Estimates, from a fitted model

compound | ML-estimated thermal conductivity [W/(m K)]
Gd2Hf2O19Sb3Ta3 1.70
FeSi1.95Ge0.05 13.8
Cl6PtZn2 1.60
Zr2Mn3Te6 1.31
TiTeO [Pmmn] 4.82
TeNbAgC 8.1
CrGeP3 6.4
AlGeS3 2.87
SbTeY 11.7
Cd2HfS3Te 0.93
Ca2.92Tm1.08Bi3 intermetallic 1.26
CsGeSe4Y 0.84
Hf2Se3O 3.31
Zn3Fe2H6Se6S2 1.87
LiNiBi intermetallic 20.9
As2Ga2O9SiSr 1.46